Co34CuNi21As16 (Pm-3m), As migration by the interstitial mechanism, path: the easiest by ML-r2SCAN on a learned potential's paths → migration barrier 0.98 eV
TaMgYCaO6 (Pc, monoclinic), magnesium vacancy hopping, ion charge: 2, path: the easiest by ML-HSE06 on a learned potential's paths → migration barrier 2.76 eV
CuLaGe (Cmcm, orthorhombic), copper hopping between interstitial positions, path: the easiest by ML-r2SCAN on a learned potential's paths → migration barrier 0.35 eV
B2S3 (C2/m, monoclinic), boron hopping between interstitial positions, ion charge: 2, path: the easiest by ML-r2SCAN+rVV10 on a learned potential's paths → migration barrier 0.73 eV